Machine-learned estimates follow: all values approximate what the named method would give, and none is a calculation or measurement. Some random noise has been added.

Using estimated r2SCAN, we find that the segregation energy for interstitial N where ZrAg meets Si(001) (remark: an idealized interface) is -2.39 eV.
Within estimated r2SCAN, the best-site segregation energy for the Li interstitial at the junction of V3Si (A15) and Ge(110) (remark: an idealized interface) comes to -1.17 eV.
Turning to the Ta_i defect placed at the amorphous TiZrO4-on-Ge(001) interface (remark: an idealized interface; a learned potential made the glass), the estimated r2SCAN segregation energy (dopant energy at the best interface site minus that inside the semiconductor) amounts to -6.5 eV.
If you need the binding energy (cost of moving the two defects far apart, all species neutral) for an extra Nb atom between lattice sites as a nearest neighbour of Na occupying one Ge site in germanium, estimated HSE06 gives about 2.5 eV.
Within the estimated HSE06 approximation, the pairing energy (isolated neutral defects minus neutral pair, positive if bound) for a single As atom replacing S and an interstitial Pd atom on neighbouring sites in WS2 (P63/mmc) takes the value 1.4 eV.
